Formula  Space group  Case  Theory  Remark  Result
O-terminated diamond (110) contacted by YCu₅  -  -  ML-DFT-r2SCAN  -  energy per unit interface area -0.81 J m⁻²
Cmcm ZrSi(001) on C2/m MgMoO4(110)  -  -  ML-r²SCAN+rVV10 with HSE06 band edges  this method failed a lab check  n-type Schottky barrier height 0.76 eV
rhombohedral Cr₂Mo₃O₁₂  R3̄, #148  -  ML-DFT-HSE06  -  estimated VBM–CBM gap 4.23 eV
glassy Hf₀.₆₆Al₀.₂₃Nb₀.₁₁O₁.₂₇N₀.₄₄₆  -  -  ML-r²SCAN+rVV10  a learned potential made the glass  per-atom formation energy -2.98 eV/atom
tetragonal LaYN₂  I4̄2d, #122  -  ML-DFT-r2SCAN  without LO-TO splitting  highest optical phonon frequency at Γ 529 cm^-1
In0.75Al0.25As0.875Sb0.125/In0.25Ga0.75As0.8125Sb0.1875 on InP(001)  -  -  ML-HSE06+SOC  this method failed a lab check  ΔE_v (first layer relative to the second layer) -0.08 eV
cubic YMgAgAu  F4̄3m, #216  -  ML-DFT-r2SCAN  -  compression modulus 82 GPa
rhombohedral Pb₂ScPaS₆  R3, #146  temperature: 300  ML-DFT-r2SCAN  -  r2SCAN-BTE orientationally averaged lattice thermal conductivity at 300 K in the isotopically pure limit 1.22 W/m-K
Si7TeN8O4  Fdd2  F on N's site, in the growth that favours it most  ML-r²SCAN with HSE06 band edges  further charges may be stable  ΔH_f (E_F = E_VBM + E_g/2) 2.37 eV
monoclinic Sn₃O₄  P2₁/c, #14  tin-site gallium (Ga(Sn))  an ML model of the study of a defect (r²SCAN+rVV10, against HSE06's band edges)  further charges may be stable  defect formation energy at mid-gap under the most favorable growth conditions 0.96 eV
rhombohedral BaAgIn₂  R3̄, #148  -  ML-DFT-r2SCAN  -  compression modulus 37.9 GPa
Sr3BiN  Pm-3m  Sc on Bi's site  ML-r²SCAN+rVV10 with HSE06 band edges  further charges may be stable  trap level E_t − E_v (+1/0) 0.43 eV